Estimated by a model fitted to DFT

surrogate HSE06 predicts that interstitial Fe next to interstitial H in 4H-SiC has a binding energy (attraction positive) for Fe_i(+1) + H_i(+1) → Fe_i–H_i(+2) of 0.02 eV.